compound & symmetry & method & electron polaron binding energy [meV] \\
\hline
In$_{2}$TeSe$_{4}$ & P$\bar{3}$ & ML-r²SCAN+rVV10 and r²SCAN & 16 \\
Tm$_{2}$Zr$_{2}$O$_{7}$ (thulium zirconium oxide) & Fd$\bar{3}$m & ML-r2SCAN meta-GGA & 169 \\
SrAg$_{2}$SiSe$_{3}$Te & P1 & ML-r²SCAN+rVV10 and r²SCAN & 16 \\
BiCrAsO$_{6}$ & C2 & ML-r²SCAN+U & 173 \\
Sr3Ca3B2Sb2S12 & R-3 & ML-r²SCAN+rVV10 and r²SCAN & 78 \\
Ca$_{3}$HgO$_{4}$ (calcium mercury oxide) & Cmmm & ML-r2SCAN meta-GGA & 98 \\
KCa4B3N6 & Im-3m & ML-r2SCAN meta-GGA & 104 \\
SrBAsO$_{5}$ & P3$_{1}$21 & ML-r2SCAN meta-GGA & 169 \\
NaTbSe$_{2}$ (sodium terbium selenide) & Cc & ML-r2SCAN meta-GGA & 51 \\
B2TiO5 & Cmcm & ML-r2SCAN meta-GGA & 360 \\
Li$_{2}$AgSb (lithium silver antimonide) & F$\bar{4}$3m & ML-r2SCAN meta-GGA & 4 \\
MgB$_{4}$O$_{7}$ & Cmcm & ML-r2SCAN meta-GGA & 231 \\
CaMgP$_{2}$O$_{7}$ & P$\bar{1}$ & ML-r2SCAN meta-GGA & 183 \\
BaScBSe4 & P21/m & ML-r²SCAN+rVV10 and r²SCAN & 56 \\
Ca$_{2}$Bi$_{2}$O$_{5}$ (calcium bismuth oxide) & P2$_{1}$/m & ML-r2SCAN meta-GGA & 110 \\
Be$_{6}$In$_{2}$Ge$_{6}$Te$_{5}$O$_{3}$ & C2 & ML-r2SCAN meta-GGA & 16 \\